Rough figures, taken from calculations and perturbed at random

compound, symmetry, system, method, remark, result
ZnGaInO4, P2/m, "pair made of Hf on the In site and a Ga monovacancy (Hf_In–V_Ga), an ordered alloy", approximate DFT-HSE06, Hf_In–v_Ga can rearrange into a lower defect; v_Ga(-2) can rearrange into a lower defect; v_Ga can rearrange into a lower defect, "E_bind (Hf_In^{1+} + V_Ga^{2-} → (Hf_In-V_Ga)^{1-}, positive = bound) 0.63 eV"
monoclinic ZrO2, -, pair made of N on the O site and Ta on the Zr site (N_O–Ta_Zr), approximate DFT-HSE06, -, "E_bind (N_O^{1-} + Ta_Zr^{1+} → (N_O-Ta_Zr)^{0}, positive = bound) 0.56 eV"
ferroelectric orthorhombic HfO2, -, pair made of Mg on the Hf site and Mg on the Hf site (Mg_Hf–Mg_Hf), approximate DFT-HSE06, the host may rearrange around Mg_Hf–Mg_Hf(0); the host may rearrange around Mg_Hf(0), "E_bind (neutral pair from neutral constituents, positive = bound) 1.75 eV"
2H-MoS2, -, pair made of a Mo monovacancy and a S monovacancy (V_Mo–V_S), approximate DFT-HSE06, a lower state of v_Mo–v_S(-1) may be missing, "E_bind (V_Mo^{1-} + V_S^{0} → (V_Mo-V_S)^{1-}, positive = bound) 2.21 eV"
beta-Si3N4, -, pair made of Ti on the Si site and a Si monovacancy (Ti_Si–V_Si), approximate DFT-HSE06, Ti_Si–v_Si(0) can rearrange into a lower defect; the host may rearrange around Ti_Si–v_Si(0); Ti_Si–v_Si can rearrange into a lower defect; v_Si can rearrange into a lower defect, "E_bind (E_F at the VBM, positive = bound) 0.35 eV"
antiferrodistortive TiSrO3, -, pair made of F on the O site and a Sr monovacancy (F_O–V_Sr), approximate DFT-HSE06, "sensitive to the host's soft mode; the perfect host can distort, which the reference lacks; the host may rearrange around F_O–v_Sr(+2); a lower state of F_O–v_Sr(+2) may be missing; the host may rearrange around v_Sr(0)", "E_bind (F_O^{1+} + V_Sr^{0} + h⁺ → (F_O-V_Sr)^{2+}, positive = bound) 0.88 eV"
BN, F-43m, S on N's site next to a vacancy of N, approximate DFT-HSE06, S_N–v_N(-2) can rearrange into a lower defect; S_N–v_N(-2) has rearranged away from the named sites; S_N–v_N can rearrange into a lower defect; v_N can rearrange into a lower defect, "E_bind (S_N^{1+} + V_N^{1-} + 2 e⁻ → (S_N-V_N)^{2-}, positive = bound) 3.8 eV"
B1 MgO, -, pair made of B on the Mg site and Ti on the Mg site (B_Mg–Ti_Mg), approximate DFT-HSE06, B_Mg–Ti_Mg can rearrange into a lower defect, "E_bind (B_Mg^{1+} + Ti_Mg^{1+} → (B_Mg-Ti_Mg)^{2+}, positive = bound) 0.34 eV"
c-Si, -, pair made of In at a substitutional site and a Na interstitial defect (In_Si–Na_i), approximate DFT-HSE06, -, "E_bind (E_F at midgap, positive = bound) 0.72 eV"
zinc blende Si0.5Ge0.5, -, "pair made of Sn on the Ge site and an O interstitial defect (Sn_Ge–O_i), an ordered alloy", approximate DFT-HSE06, Sn_Ge–O_i(0) can rearrange into a lower defect; Sn_Ge(0) can rearrange into a lower defect, "E_bind (E_F at midgap, positive = bound) 0 eV"
HfZrO4, Pc, "La on Zr's site next to Mg on Hf's site, an ordered alloy", approximate DFT-HSE06, the host may rearrange around La_Zr–Mg_Hf(+2); the host may rearrange around La_Zr(+1); the host may rearrange around Mg_Hf(+1); a lower state of Mg_Hf(+1) may be missing, "E_bind (La_Zr^{1+} + Mg_Hf^{1+} → (La_Zr-Mg_Hf)^{2+}, positive = bound) 0.85 eV"
2H-WSe2, -, pair made of Ta on the W site and a Se monovacancy (Ta_W–V_Se), approximate DFT-HSE06, -, "E_bind (E_F at the VBM, positive = bound) -0.36 eV"
bixbyite In2O3, Ia-3, Ga on In's site next to a vacancy of O, approximate DFT-HSE06, -, "E_bind (Fermi level at the host's own trapped hole's level, positive = bound) 0.81 eV"
wurtzite AlN, P6_3mc, pair made of Mg on the Al site and Zn on the Al site (Mg_Al–Zn_Al), approximate DFT-HSE06, -, "E_bind (Mg_Al^{1-} + Zn_Al^{1-} → (Mg_Al-Zn_Al)^{2-}, positive = bound) -0.95 eV"
cubic GaP, -, pair made of a Ga monovacancy and a P monovacancy (V_Ga–V_P), approximate DFT-HSE06, v_Ga can rearrange into a lower defect; v_P can rearrange into a lower defect, "E_bind (V_Ga^{2-} + V_P^{1-} → (V_Ga-V_P)^{3-}, positive = bound) 1.48 eV"
beta-Ga2O3, -, pair made of N on the O site and an O monovacancy (N_O–V_O), approximate DFT-HSE06, -, "E_bind (neutral pair from neutral constituents, positive = bound) 0.84 eV"
sapphire (Al2O3), -, pair made of Ga on the Al site and N on the O site (Ga_Al–N_O), approximate DFT-HSE06, -, "E_bind (Ga_Al^{0} + N_O^{2+} → (Ga_Al-N_O)^{2+}, positive = bound) 0.14 eV"
zircon-type HfSiO4, -, pair made of a Hf monovacancy and an O monovacancy (V_Hf–V_O), approximate DFT-HSE06, -, "E_bind (V_Hf^{2-} + V_O^{2+} → (V_Hf-V_O)^{0}, positive = bound) 2.65 eV"
C, Fd-3m, pair made of Al at a substitutional site and a C self-interstitial (Al_C–C_i), approximate DFT-HSE06, -, "E_bind (Al_C^{1-} + C_i^{0} → (Al_C-C_i)^{1-}, positive = bound) 1.29 eV"
zinc blende GaAs, F-43m, pair made of a Ga antisite on the As site and S on the As site (Ga_As–S_As), approximate DFT-HSE06, -, "E_bind (E_F at the CBM, positive = bound) 0.62 eV"
zinc blende GaSb, -, pair made of Be on the Ga site and Be on the Ga site (Be_Ga–Be_Ga), approximate DFT-HSE06, -, "E_bind (neutral pair from neutral constituents, positive = bound) -0.13 eV"
4H-SiC, P63mc, Al on Si's site next to P on Si's site, approximate DFT-HSE06, -, "E_bind (Al_Si^{1-} + P_Si^{1+} → (Al_Si-P_Si)^{0}, positive = bound) 0.56 eV"
wurtzite GaN, -, pair made of Mn on the Ga site and Sn on the Ga site (Mn_Ga–Sn_Ga), approximate DFT-HSE06, -, "E_bind (Mn_Ga^{1+} + Sn_Ga^{1+} → (Mn_Ga-Sn_Ga)^{2+}, positive = bound) -0.78 eV"
cuprite Cu2O, -, pair made of Zn on the Cu site and an O monovacancy (Zn_Cu–V_O), approximate DFT-HSE06, -, "E_bind (Zn_Cu^{1+} + V_O^{0} → (Zn_Cu-V_O)^{1+}, positive = bound) 0.1 eV"